Estimates from a network trained on simulations (not calculations):

With ML-HSE06 with spin–orbit coupling, we obtain for In0.375Ga0.625As/AlAs on GaAs(001) (remark: this method failed a lab check) a hole barrier from the first layer into the second of 0.7 eV. With ML-r²SCAN+rVV10, we obtain for Si₃C₂ (R3m) a bulk modulus of 167 GPa. With ML-r²SCAN with hybrid band edges, we obtain for a film of a-Ga₀.₉Sc₀.₁O₁.₅ on GaN (remark: a learned potential made the glass; this method failed a lab check) an electron barrier of 0.5 eV. With ML-DD-RSH-CAM, we obtain for substitutional magnesium on the strontium site in Al₂CaSr₂As₄ (C2/m) (remark: further charges may be stable) a transition level above valence band (+1/0) of 0.0 eV. Calculations on C₁₂H₁₆ClN₅O₂S (P1̄) with ML-HSE06 yield an estimated band gap of 3.9 eV. Calculations on Ni3B7O13I (F-43c) with ML-HSE06 yield an electronic permittivity of 3.6. Calculations on K(110)/Ga₂O₃(011̄2) (corundum structure) with ML-r²SCAN+rVV10 with HSE06 band edges yield an electron barrier of 0.4 eV. Calculations on amorphous Ti₀.₅₃Zr₀.₄₇O₂ with ML-r²SCAN+rVV10 (remark: a learned potential made the glass) yield a density of 4.7 g/cm³. Calculations on amorphous Sb₁₃Se₇₉Sn₈ with ML-r²SCAN+rVV10 (remark: a learned potential made the glass) yield a density of 4.8 g/cm³. With ML-r²SCAN+rVV10, we obtain for Al3In2Sb2P3 (P-1) (at 300 K) an isotopically pure lattice thermal conductivity of 12 W/(m K). With ML-r2SCAN, we obtain for a neutral silicon monovacancy in Ga₂SiTe₅ (Imm2) (Si-rich) a formation energy of 1.2 eV. With ML-r2SCAN, we obtain for amorphous Pb58Mg33Hf9 oxide (remark: a learned potential made the glass) a static dielectric constant of 18. With ML-r2SCAN, we obtain for SnGa₆CrV₂₄ (I4/mmm) a shear modulus of 65 GPa. Calculations on bilayer VTe with ML-r²SCAN+rVV10 (remark: this method failed a lab check) yield a work of separation of 0.35 J/m². Calculations on HfK₂Br₄Cl₂ (C2/m) with ML-r²SCAN and r²SCAN+rVV10 yield an electronic permittivity of 3.1. Calculations on Ag migration by the vacancy mechanism in AgInSe2 (P-4m2) (charge: 2, path: the easiest) with ML-r²SCAN on a learned potential's paths yield a migration barrier of 0.6 eV. Calculations on the interface of SrHf₀.₅Ti₀.₅O₃ with LaScO₃, pseudomorphic on SrZrO₃(001) with an ML model of a dielectric-dependent hybrid with spin–orbit coupling (remark: this method failed a lab check) yield an electron barrier from the first layer into the second of 1.6 eV. With an ML model of a dielectric-dependent hybrid with spin–orbit coupling, we obtain for the interface of PbTiO₃ with SrHf₀.₇₅Sn₀.₂₅O₃, pseudomorphic on BaSnO₃(001) (remark: this method failed a lab check) a hole barrier from the first layer into the second of 1.5 eV. Calculations on Sb/Sn site exchange in Sn₃SrSb₄ (Pnma) (charge: 0) with ML-r²SCAN+rVV10 yield an energy to exchange two nearby atoms of 0.2 eV. Calculations on Sc₂Pt₂Ca (P2₁/m) with ML-r2SCAN yield a formation energy of -1.1 eV/atom. Calculations on P4/mmm MnPt(110) on P63mc CdSe(10-10) with ML-r²SCAN+rVV10 with HSE06 band edges (remark: this method failed a lab check) yield an electron barrier of 0.0 eV. With ML-r2SCAN, we obtain for Ni₃Lu₂Ge₅ (Ibam) a shear modulus of 50 GPa. Calculations on BeCu₂SiTe₄ (100) (I4̄) with an ML model of the study of adsorption in HSE06 (starting from r²SCAN+rVV10's structures) yield an adsorption energy of O by HSE06 of -1.0 eV. With ML-r²SCAN+rVV10, we obtain for SnTlCs₂I₆ (Fm3̄m) an estimated band gap of 0.0 eV. With ML-r²SCAN+rVV10, we obtain for orthorhombic perovskite SrNbO₃(010) deposited on SiO₂(001) (P4₁2₁2) (remark: this method failed a lab check) a work of separation of 2.6 J/m². With ML-RPBE, we obtain for the (001) surface of YTb2AsTe3 (P21/m) an adsorption energy of OH by RPBE of 0.0 eV. Calculations on a fluorine monovacancy in selenium(VI) fluoride (C2/m) with ML-r²SCAN+rVV10 with HSE06 band edges (remark: further charges may be stable) yield a transition level above valence band (0/-1) of 5.3 eV. Calculations on Ta(110) on CaWO4(001) (scheelite structure) with ML-r²SCAN+rVV10 (remark: this method failed a lab check) yield a work of separation of 1.9 J/m². Calculations on amorphous La₀.₄₇Si₀.₃₈Sr₀.₁₅OxNy (N/(N+O) = 0.15) with an ML model of a learned potential yield a density of 4.9 g/cm³. Calculations on IrBaAs₃ (I4mm) with ML-r2SCAN yield a plasma frequency of 3.6 eV. With ML-r2SCAN, we obtain for MoVZn₂KO₈ (R3) an estimated band gap of 3.6 eV. Calculations on V on Sn's site in SrSnS3 (Pnma) with ML-r²SCAN with HSE06 band edges (remark: further charges may be stable) yield a transition level above valence band (0/-1) of 1.1 eV.